Fm-3m RbF(100) on P4/nmm NdOCl(001) by ML-r2SCAN+rVV10 (remark: this method failed a lab check) => W$_{sep}$ 0.21 J m-2
C (110) (Fd-3m) with a GaP (111)B (F-43m) overlayer, fit 3 by ML-r2SCAN+rVV10 (remark: this method failed a lab check) => W$_{sep}$ 2.81 J m-2
Im-3m Cr(100) on P-6m2 WC(10-11) by ML-r2SCAN+rVV10 (remark: this method failed a lab check) => W$_{sep}$ 4.80 J m-2
I41/amd Sn(100) on F-43m TbNiSb(100) by ML-r2SCAN+rVV10 (remark: this method failed a lab check) => W$_{sep}$ 1.71 J m-2
Cr$_{2}$AlC (0001) (P6$_{3}$/mmc) with a ScPd$_{3}$ (111) (Pm-3m) overlayer by ML-r2SCAN+rVV10 (remark: this method failed a lab check) => W$_{sep}$ 4.54 J m-2
Nb (110) (Im-3m) with a PbTiO$_{3}$ (210) (P4mm) overlayer, fit 2 by ML-r2SCAN+rVV10 (remark: this method failed a lab check) => W$_{sep}$ 2.55 J m-2
R-3m PtCoO2(0001) on Pna21 ZnSiN2(010) by ML-r2SCAN+rVV10 (remark: this method failed a lab check) => W$_{sep}$ 3.90 J m-2
Fm-3m Be2C(111) on Fm-3m Rb2O(111), fit 2 by ML-r2SCAN+rVV10 (remark: this method failed a lab check) => W$_{sep}$ 0.25 J m-2